Learned estimates of DFT results

Task: estimate the ML-r2SCAN result for the (116) surface of Pd2Rh3P3 in Immm.
Answer: workfunction 4.95 eV

Q: What does ML-r2SCAN give for the Sc-Nb-Pd compound Sc2Nb3Pd4 in C2?
A: The estimated electronic band gap is 0.00 eV.

Q: What does ML-r2SCAN give for a (10-10) slab of Sc3C (scandium carbide) in P6_3/mmc?
A: The workfunction is 3.27 eV.

Task: estimate the ML-r2SCAN result for CeRh2P2 (cerium rhodium phosphide) in P4/nmm.
Answer: formation energy -1.24 eV per atom

Q: What does ML-PBEsol give for La2Ga3LuN6 (lanthanum gallium lutetium nitride) in P1?
A: The ε(0) is 23.8.

Task: estimate the ML model of the study of a defect (r²SCAN+rVV10, against HSE06's band edges) result for interstitial H in Cu2MgSiTe4 in Pc (remark: further charges may be stable).
Answer: defect formation energy at mid-gap under the most favorable growth conditions 1.32 eV

Q: What does ML-r2SCAN give for AgZn2InSe4 (silver zinc indium selenide) in I-42m?
A: The κL (avg., isotopically pure, 300 K, r2SCAN-BTE) is 2.74 W/(m·K).

Q: What does ML-r2SCAN give for a (105) slab of Ni4In2N (nickel indium nitride) in I4/mmm?
A: The E_surf is 1.16 J/m2.

Q: What does ML-r²SCAN with HSE06 band edges give for silicon(111) contacted by YPd3 (remark: this method failed a lab check)?
A: The n-type barrier height is 0.58 eV.

Q: What does ML-r²SCAN and r²SCAN+rVV10 give for Er2PbBr8 (erbium lead bromide) in R-3?
A: The ε(0) is 8.3.

Task: estimate the ML-r²SCAN+rVV10 result for La(111) on GaN(11−20) (wurtzite structure) (remark: this method failed a lab check).
Answer: work of interfacial separation per unit area 2.53 J/m2

Task: estimate the ML-r2SCAN result for the Sc-Cu-Pt-Rh compound Sc24Cu2PtRh6 in Imm2.
Answer: estimated electronic band gap 0.00 eV

Q: What does ML-r2SCAN give for MnGe16MoHf6O48 in P1?
A: The modulus of elasticity in shear is 40.1 GPa.

Q: What does ML-r²SCAN+rVV10 give for Pb6LaO7F in C2/m?
A: The conduction-band effective mass is 0.55 m0.

Task: estimate the ML-HSE06 result for Cr7GaBi14Se28Cl11 in P-1.
Answer: estimated electronic band gap 1.23 eV

Task: estimate the ML-r2SCAN result for Zr3Si6Mo2W4 in P4/mmm.
Answer: formation energy -0.49 eV per atom